Values estimated by a neural network for materials that may not exist (not calculations).

Within ML-DD-RSH-CAM, a N vacancy (V(N)) in La(CN2)F (Cmcm, No. 63) (remark: further charges may be stable) is found to have a transition level below conduction band (+1/0) of 0.83 eV.
Substitutional F on the O site (F(O)) in LaSiBO5 stillwellite (P3_1, No. 144) was studied in ML-DD-RSH-CAM (remark: further charges may be stable), where its transition level below conduction band (+1/0) equals 2.63 eV.
Within ML-DD-RSH-CAM, an Ag-on-Nb antisite defect (Ag(Nb)) in K2AgNbS4 (Fddd, No. 70) (remark: further charges may be stable) is found to have a transition level below conduction band (+1/0) of 2.99 eV.
Within ML-HSE06 hybrid DFT, substitutional Cl on the O site (Cl(O)) in NaTi2(AsO4)3 (P3m1, No. 156) (remark: further charges may be stable) is found to have a transition level below conduction band (+1/0) of 1.16 eV.
Tb on Zn's site in Hg3ZnS4 (P-43m) was studied in ML-HSE06 hybrid DFT (remark: further charges may be stable; 4f levels left out), where its transition level below conduction band (+1/0) equals 0.00 eV.
Cu on Be's site in BeSiN2 (Pna21) was studied in ML-r2SCAN with HSE06 band edges (remark: further charges may be stable), where its transition level below conduction band (+1/0) equals 5.69 eV.
Substitutional Y on the Ca site (Y(Ca)) in CaCd2S3 (Imm2, No. 44) was studied in ML-HSE06 hybrid DFT (remark: further charges may be stable), where its transition level below conduction band (+1/0) equals 0.04 eV.
Within ML-r2SCAN with HSE06 band edges, a Pb interstitial (Pb(i)) in PbIn2O4 (Fd-3m, No. 227) (remark: further charges may be stable) is found to have a transition level below conduction band (+1/0) of 0.57 eV.